Surrogate-model predictions

compound	case	method	association energy for (Sn_Hf-N_i)³⁺ from Sn_Hf⁰ + N_i³⁺ (> 0 is attractive) [eV]
baddeleyite-type hafnium(IV) oxide	Sn-for-Hf substitution next to a N interstitial defect	ML-estimated DFT-HSE06	0.56